Surrogate-model predictions

## YBO3(100) on ScPtSb(110)
estimated r²SCAN+rVV10 results
separation work: 1.6 J/m²

## Im-3 CoSb3(110) on F-43m BN(110)
estimated r²SCAN+rVV10 results
separation work: 0.9 J/m²

## CoGa(111) on NiAs(10-10)
estimated r²SCAN+rVV10 results
separation work: 2.9 J/m²

## Pm-3m YZn(110) on R-3c AlF3(10-14)
estimated r²SCAN+rVV10 results
remark: this method failed a lab check: work of separation
separation work: 1.7 J/m²

## YMg(111) on Pt(111)
estimated r²SCAN+rVV10 results
separation work: 4.4 J/m²

## I4/mmm OsAl2(001) on Fm-3m Cs2PtCl6(100)
estimated r²SCAN+rVV10 results
separation work: 0.3 J/m²

## W5Si3(101) on trigonal SiO2(10-10)
estimated r²SCAN+rVV10 results
remark: this method failed a lab check: work of separation
separation work: 2.9 J/m²

## Cu2CdSiSe4(110) on NbBO4(100)
estimated r²SCAN+rVV10 results
separation work: 0.5 J/m²

## TiB2(10-12) on t-HfO2(100)
estimated r²SCAN+rVV10 results
remark: this method failed a lab check: work of separation
separation work: 2.2 J/m²

## Pnma TlF3(010) on I-42d AgGaTe2(110)
estimated r²SCAN+rVV10 results
separation work: 0.8 J/m²

## Ru(10-10) on CaWO4(101)
estimated r²SCAN+rVV10 results
remark: this method failed a lab check: work of separation
separation work: 1 J/m²

## body-centered cubic W(110) on RbPrSe2(10-14)
estimated r²SCAN+rVV10 results
remark: this method failed a lab check: work of separation
separation work: 1.4 J/m²